Approximate values: calculated results with some random noise added.

The approximate r2SCAN result for the Eb (positive means attraction) for Mg_B (q = 0) + Va_N (q = +2) ⇌ (Mg_B-Va_N) (q = +2) of a Mg–vacancy defect pair (MgB–VN) in cubic boron nitride (remark: v_N can rearrange into a lower defect) is 3.31 eV.
Approximate HSE06 puts the Eb (positive means attraction) for Hf_Ga (q = +1) + N_O (q = 0) ⇌ (Hf_Ga-N_O) (q = +1) for Hf on Ga's site next to N on O's site in beta-Ga2O3 (C2/m) at -0.58 eV.
Checked the approximate HSE06 Eb (positive means attraction) for In_Si (q = 0) + Va_Si (q = +1) ⇌ (In_Si-Va_Si) (q = +1) for an In–vacancy defect pair (InSi–VSi) in diamond cubic silicon (No. 227) and got 2.1 eV.
Using approximate HSE06, we find that the Eb (positive means attraction) for EF at midgap for N on S's site next to a vacancy of S in 2H-MoS2 (P63/mmc) is 0.64 eV.
We consider an As–S defect pair (AsN–SN) in wurtzite gallium nitride, for which the approximate HSE06 Eb (positive means attraction) for EF at the CBM is about -0.2 eV.
Note that the approximate r2SCAN Eb (positive means attraction) for C_S (q = -1) + O_S (q = 0) ⇌ (C_S-O_S) (q = -1) for a C–O defect pair (CS–OS) in molybdenite (molybdenum disulfide) (No. 194) (remark: C_S–O_S(-1) has its parts in two layers) is -0.4 eV.
Result for Al on Ga's site next to S on N's site in wurtzite GaN (P63mc), approximate r2SCAN level, Eb (positive means attraction) for Al_Ga (q = 0) + S_N (q = +1) ⇌ (Al_Ga-S_N) (q = +1): about 0.46 eV.
The Eb (positive means attraction) for EF at the CBM obtained with approximate HSE06 for an As–B defect pair (AsSi–BSi) in 4H-silicon carbide (No. 186) is about 0.40 eV.
